Surrogate-model predictions

4H-silicon carbide, Zn_{Si}–F_{i}
functional: estimated HSE06
Eb (Zn_{Si} (q = -2) + F_{i} (q = -1) → (Zn_{Si}–F_{i}) (q = -3), positive = bound): -0.76 eV

α-quartz silica (space group P3_221), As_{Si}–Li_{i}
functional: ML-HSE06
Eb (As_{Si} (q = -1) + Li_{i} (q = -1) → (As_{Si}–Li_{i}) (q = -2), positive = bound): 0.74 eV

monoclinic hafnium oxide (space group P2_1/c), Mg_{Hf}–K_{i}
functional: ML-HSE06
Eb (Mg_{Hf} (q = -2) + K_{i} (q = +1) → (Mg_{Hf}–K_{i}) (q = -1), positive = bound): 1.27 eV

monoclinic gallium oxide, As_{O}–Zr_{Ga}
functional: ML-estimated HSE06
Eb (As_{O} (q = +5) + Zr_{Ga} (q = +1) → (As_{O}–Zr_{Ga}) (q = +6), positive = bound): -1.65 eV

diamond-cubic Ge (space group Fd-3m), interstitial Cr next to interstitial Na
functional: ML-HSE06
Eb (n-type limit, EF = Ec, positive = bound): 0.37 eV

HfZrO4 (space group Pc), In on Zr's site next to N on O's site, an ordered alloy
functional: ML-estimated HSE06
Eb (In_{Zr} (q = -1) + N_{O} (q = +4) → (In_{Zr}–N_{O}) (q = +3), positive = bound): 1.37 eV

baddeleyite (zirconia), C_{i}–Cl_{i}
functional: ML-predicted HSE06
Eb (neutral pair from neutral constituents, positive = bound): 0.84 eV

gallium arsenide, O_{As}–Cu_{i}
functional: surrogate HSE06
Eb (O_{As} (q = +1) + Cu_{i} (q = +1) → (O_{As}–Cu_{i}) (q = +2), positive = bound): -0.02 eV